Surrogate-model predictions

Crystal; Space group; Case; Theory; Result
4H-SiC; -; substitutional C on the Si site and Cl substituting for Si on neighbouring sites; estimated HSE06; association energy for C_Si(0) + Cl_Si(+3) → C_Si–Cl_Si(+3) 0.45 eV
alpha-Al2O3; -; substitutional Si on the Al site adjacent to an interstitial Cu atom; ML-predicted HSE06; fixed-charge binding energy (q = 0) 2.14 eV
bulk hexagonal BN; -; B substituting for N paired with Fe on the B site; ML-HSE06; neutral complex dissociation energy 1.9 eV
c-Si; -; Bi on Si's site next to Cd on Si's site; surrogate HSE06; binding energy of the complex formed via Bi_Si(+1) + Cd_Si(-1) → Bi_Si–Cd_Si(0) 0.85 eV
bixbyite In2O3; -; F_O-Na_In complex; estimated HSE06; Fermi-level-dependent binding energy at the conduction band's bottom 1.35 eV
polar orthorhombic HfO2; -; one W atom in place of a host Hf atom with one O atom in an interstitial position as its nearest neighbour; surrogate HSE06; binding energy for W_Hf(+1) + O_i(-2) → W_Hf–O_i(-1) 0.71 eV
monoclinic ZrO2; P21/c; In on Zr's site next to interstitial Na; ML-predicted HSE06; binding energy (attraction positive) for In_Zr(-1) + Na_i(-1) → In_Zr–Na_i(-2) 0.35 eV
wurtzite GaN; P63mc; Re replacing a Ga atom beside Ca at a Ga site; surrogate HSE06; binding energy (positive if they attract) (between neutral defects) 2.79 eV
β-Ga2O3; -; Co interstitial with Ti occupying one Ga site as its nearest neighbour; surrogate HSE06; fixed-charge binding energy (q = +2) -0.46 eV
quartz (SiO2); P3221; 1NN complex of the Li_i defect with an interstitial F atom; ML-HSE06; binding energy (positive if they attract) (F_i(-1) + Li_i(+1) → F_i–Li_i(0)) 1.49 eV
crystalline InGaZnO4, with Ga and Zn ordered in rows; -; complex of one Sn atom in place of a host In atom and substitutional Be on the In site at nearest-neighbour separation; ML-estimated HSE06; binding energy (positive if they attract) (between neutral defects) 2.57 eV
HfZrO4; Pc; Ti_Hf-Co_i pair, an ordered alloy; ML-HSE06; binding energy, neutral complex from neutral partners 1.09 eV
β-Si3N4; -; first-neighbour pair formed by an extra O atom between lattice sites and Re on the Si sublattice; ML-HSE06; binding energy (positive if they attract) (between neutral defects) 2.43 eV
zinc-blende GaAs; -; Na substituting for Ga paired with Zn substituting for Ga; ML-HSE06; fixed-charge binding energy (q = -3) -0.59 eV
zincite (ZnO); -; complex of a selenium atom occupying an oxygen site and a Sn_Zn substitution; ML-estimated HSE06; E_B (neutral) -0.01 eV
diamond (C); -; single Pt atom replacing C next to a single Mg atom replacing C; estimated HSE06; energy lowering upon pairing, Mg_C(-2) + Pt_C(0) → Mg_C–Pt_C(-2) 2.96 eV